Rough figures, taken from calculations and perturbed at random

crystal & symmetry & case & method & remark & result \\
\hline
monoclinic HfO2 & - & Ti_Hf-N_i pair & approximate HSE06 & Ti_Hf–N_i can rearrange into a lower defect; N_i can rearrange into a lower defect & charge-neutral pair binding energy -0.29 eV \\
bulk 2H-MoS2 & - & fluorine on the sulfur site next to a missing sulfur atom & approximate HSE06 & - & binding energy with pair and constituents neutral 0.61 eV \\
zircon-type HfSiO4 & - & complex of F at an O site and a missing Si atom & approximate HSE06 & the host may rearrange around F_O–v_Si(+2); a lower state of F_O–v_Si(+2) may be missing; F_O–v_Si can rearrange into a lower defect; v_Si(+1) can rearrange into a lower defect; the host may rearrange around v_Si(+1); v_Si can rearrange into a lower defect & complex binding energy for total charge +2 3.24 eV \\
tetragonal SrTiO3 & - & Al on Ti's site next to F on O's site & approximate HSE06 & sensitive to the host's soft mode; the perfect host can distort, which the reference lacks & neutral binding energy 2.58 eV \\
HfZrO4 & Pc & complex of tungsten at a hafnium site and a vacancy on the oxygen site, an ordered alloy & approximate HSE06 & - & charge-conserving binding energy for W_Hf(0) + v_O(+1) → W_Hf–v_O(+1) 1.23 eV \\
α-Al2O3 & - & Si_Al-V_Al complex & approximate HSE06 & Si_Al–v_Al(+3) can rearrange into a lower defect; the host may rearrange around Si_Al–v_Al(+3); Si_Al–v_Al can rearrange into a lower defect; v_Al(+2) can rearrange into a lower defect; the host may rearrange around v_Al(+2); v_Al can rearrange into a lower defect & energy lowering upon pairing, Si_Al(+1) + v_Al(+2) → Si_Al–v_Al(+3) -0.6 eV \\
α-quartz SiO2 & P3221 & nearest-neighbour pair of one Li atom in an interstitial position and substitutional N on the O site & approximate HSE06 & the host may rearrange around N_O–Li_i(-2); some electrons of N_O–Li_i(-2) may be the host's own; the host may rearrange around Li_i(-1) & stabilization energy of the pair in N_O(-1) + Li_i(-1) → N_O–Li_i(-2) -0.12 eV \\
zinc-blende GaAs & - & Te_As substitutional defect and the Te_As substitutional defect side by side & approximate HSE06 & - & binding energy for E_F pinned at mid-gap -0.14 eV \\
wurtzite GaN & - & F on N's site next to Mg on Ga's site & approximate HSE06 & - & binding energy (attraction positive) for F_N(0) + Mg_Ga(-1) → F_N–Mg_Ga(-1) 0.84 eV \\
cubic In2O3 & - & Ge substituting for In as a nearest neighbour of Ge substituting for In & approximate HSE06 & - & binding energy (positive if they attract) (Ge_In(+1) + Ge_In(+1) → Ge_In–Ge_In(+2)) -0.26 eV \\
silicon & - & Sb_Si substitution paired with substitutional Se on the Si sublattice & approximate HSE06 & - & complex binding energy, Sb_Si(+1) + Se_Si(0) + e⁻ → Sb_Si–Se_Si(0) 0.8 eV \\
m-ZrO2 & - & nearest-neighbour configuration of the La_Zr substitutional defect and N at a site normally held by O & approximate HSE06 & the host may rearrange around La_Zr–N_O(+4) & pair binding energy at total charge +4 1.74 eV \\
germanium & - & nearest-neighbor pair of an extra, interstitial H atom and a F_i interstitial & approximate HSE06 & - & fixed-charge binding energy (q = 0) 1.07 eV \\
wurtzite BeO & P63mc & beryllium vacancy paired with a hydrogen interstitial & approximate HSE06 & - & binding energy (attraction positive) for v_Be(-2) + H_i(+1) → v_Be–H_i(-1) 4.08 eV \\
bixbyite Y2O3 & - & 1NN complex of the V_Y defect with substitutional Ca on the Y site & approximate HSE06 & the host may rearrange around Ca_Y–v_Y(-1) & pair binding energy at total charge -1 0.03 eV \\
hexagonal BN & - & first-neighbour pair formed by substitutional N on the B site and substitutional Be on the B site & approximate HSE06 & - & binding energy (positive if they attract) (Be_B(0) + N_B(+1) → Be_B–N_B(+1)) 2.67 eV \\
4H-SiC & P63mc & F_i interstitial beside sulfur at a carbon site & approximate HSE06 & - & fixed-charge binding energy for S_C(+1) + F_i(-1) → S_C–F_i(0) 1.3 eV \\
anatase TiO2 & I41/amd & complex of an yttrium atom occupying a titanium site and yttrium substituting for titanium & approximate HSE06 & - & energy released by the reaction Y_Ti(-1) + Y_Ti(-1) → Y_Ti–Y_Ti(-2) -0.16 eV \\
Si2N2O & Cmc21 & complex of a B atom occupying a Si site and the N vacancy & approximate HSE06 & B_Si–v_N can rearrange into a lower defect; v_N(0) can rearrange into a lower defect; v_N can rearrange into a lower defect & binding energy, neutral complex from neutral partners 5 eV \\
ZnTe & F-43m & P occupying one Te site paired with the V_Te defect at nearest-neighbour distance & approximate HSE06 & P_Te–v_Te can rearrange into a lower defect; v_Te can rearrange into a lower defect & binding energy in the neutral charge state 1.83 eV \\
zinc-blende GaP & F-43m & 1NN complex of one O atom in place of a host P atom with a single Zn atom replacing Ga & approximate HSE06 & - & binding energy (positive if they attract) (between neutral defects) 2.02 eV \\
alpha-quartz GeO2 & P3121 & nearest-neighbour configuration of substitutional F on the O site and the F-on-O substitution & approximate HSE06 & - & binding energy when E_F lies at the host's own trapped hole's level -0.57 eV \\
InGaZnO4 & P2/m & nearest-neighbour configuration of Ga substituting for Zn and Si substituting for Ga, an ordered alloy & approximate HSE06 & - & neutral complex dissociation energy -0.39 eV \\
2H-AlN & - & Zn substituting for Al adjacent to the N vacancy & approximate HSE06 & - & pair binding energy (Zn_Al(-1) + v_N(-1) → Zn_Al–v_N(-2)) -0.03 eV \\